Within ML-r2SCAN meta-GGA, tetragonal Gd20Co7SiAs4 (I4/mcm, #140) is found to have a speed of longitudinal sound waves of 3.46 km s⁻¹.
monoclinic Fe4TeSeO10 (C2/m, #12) was studied in ML-r²SCAN+U, where its theoretical density equals 5.12 g/cm^3.